- orthorhombic MnNBr in Pmmn, #59: ML-r2SCAN+rVV10 predicted bandgap 0.00 eV
- NiAl(110) on a CaZrO₃(001) substrate: ML-r2SCAN+rVV10 with HSE06 band edges electron injection barrier 1.70 eV
- tetragonal RbBaAg₂Te₄ in I4mm, #107: ML-r2SCAN+rVV10 E_f -0.84 eV atom⁻¹
- a-Zr₀.₇₈Hf₀.₁₃Si₀.₀₉Ox: ML-r2SCAN with HSE06's shift (remark: a learned potential made the glass; this method failed a lab check) predicted Eg (Tauc) 5.17 eV